Surrogate-model predictions

compound  method  remark  work of separation [J/m^2]
I4/mmm MoSi2 (101) with a P63/mmc Ru (0001) overlayer  estimated r2SCAN+rVV10  -  4.53
I-4 Ni3P (110) with a P6/mmm TiB2 (10-12) overlayer  estimated r2SCAN+rVV10  -  3.55
P212121 Ag2SiO3 (010) with a Fd-3m Si (111) overlayer  estimated r2SCAN+rVV10  -  2.59
I4/mcm Mo5Si3(100) on P42/mnm ZnSb2O6(100)  estimated r2SCAN+rVV10  this method failed a lab check: work of separation  3.55